Properties predicted by machine learning for real and hypothetical materials (not first-principles results)

[ML-r²SCAN] Ho3Ga4Co14Pd2Pt8 (I-4): largest principal plasma frequency = 3.13 eV
[ML-r²SCAN] Ga6Cu2Zn (R3m): largest principal plasma frequency = 8.45 eV
[ML-r²SCAN] Th2CuIr3Ge4 (P-4m2): largest principal plasma frequency = 4.67 eV
[ML-r²SCAN] PrZnSbAu2 (C2/m): largest principal plasma frequency = 3.74 eV
[ML-r²SCAN] Mn5In3As2Pd20 (R3m): largest principal plasma frequency = 3.38 eV
[ML-r²SCAN] Ag3In (P63/mmc): largest principal plasma frequency = 8.25 eV
[ML-r²SCAN] BaBiAu3 (P21/m): largest principal plasma frequency = 4.07 eV
[ML-r2SCAN+rVV10] Y6BiAl2P3 (C2/m): largest principal plasma frequency = 2.94 eV
[ML-r²SCAN] ScRh5InAs2 (P4/mmm): largest principal plasma frequency = 3.46 eV
[ML-r²SCAN] Fe4Sn2Ge (C2/m): largest principal plasma frequency = 4.58 eV
[ML-r²SCAN] HfBe6Ge6 (P6/mmm): largest principal plasma frequency = 6.10 eV
[ML-r²SCAN] Mg7TiGe21W8N3 (P-6m2): largest principal plasma frequency = 3.47 eV
[ML-r²SCAN] Sr3Zn2Cd2Ni4 (Pm): largest principal plasma frequency = 4.03 eV
[ML-r²SCAN] MgZr2Zn3 (P4/mmm): largest principal plasma frequency = 4.45 eV
[ML-r²SCAN] Nb2Ru5CuSn2 (P3m1): largest principal plasma frequency = 2.82 eV
[ML-r²SCAN] Fe2Cu3BiPt18 (P4/mmm): largest principal plasma frequency = 4.01 eV
[ML-r²SCAN] TaAl4GaCo3Ge8 (P3m1): largest principal plasma frequency = 3.78 eV
[ML-r²SCAN] PtNi6Au (P4/mmm): largest principal plasma frequency = 5.93 eV
[ML-r²SCAN] MoNi6Pd (P4/mmm): largest principal plasma frequency = 3.23 eV
[ML-r²SCAN] Sr2ScCu6 (P6/mmm): largest principal plasma frequency = 5.24 eV
[ML-r²SCAN] Pd2CuGa (I4/mmm): largest principal plasma frequency = 8.63 eV
[ML-r²SCAN] Nd12Re5S15 (P-62m): largest principal plasma frequency = 1.82 eV
[ML-r²SCAN] Zr2PdCuPb (P21/m): largest principal plasma frequency = 3.18 eV
[ML-r²SCAN] Mg5Tc2 (I4/mmm): largest principal plasma frequency = 4.38 eV
[ML-r²SCAN] Pd2TaAl (P63/mmc): largest principal plasma frequency = 3.59 eV
[ML-r²SCAN] FeCo4Al3 (Immm): largest principal plasma frequency = 4.34 eV
[ML-r²SCAN] Sr3SnAu2 (Cmmm): largest principal plasma frequency = 4.83 eV
[ML-r²SCAN] FeZnIn2 (P63/mmc): largest principal plasma frequency = 3.85 eV
[ML-r²SCAN] Mg4Rh2GaPd (P-6m2): largest principal plasma frequency = 5.60 eV
[ML-r²SCAN] Ba3InPt2O9 (C2/c): largest principal plasma frequency = 0.88 eV
[ML-r²SCAN] Mg4FeRh3 (I4/mmm): largest principal plasma frequency = 4.59 eV
[ML-r²SCAN] Zr2S5Si (Pbam): largest principal plasma frequency = 2.87 eV